Compound  Symmetry  Case  Functional  Remark  Result
a-Ta0.8Sc0.2O2.3/single-layer WSe2 heterojunction  -  -  ML-r²SCAN with hybrid band edges  a learned potential made the glass; this method failed a lab check  electron barrier height 0.51 eV
GaRu2Tm2NdGe2  Cmcm, #63  (010)-oriented surface  ML-RPBE  -  DFT-RPBE adsorption energy E_ads of N -0.74 eV
a-ZnInSnGaOx (Zn:In:Sn:Ga = 53:19:17:11)  -  -  ML-r²SCAN+rVV10  a learned potential made the glass  Young's modulus of elasticity 106 GPa
Fe2MoV  Amm2, #38  (111)-oriented surface  ML-RPBE  -  energy of adsorption of CO (GGA-RPBE) -1.87 eV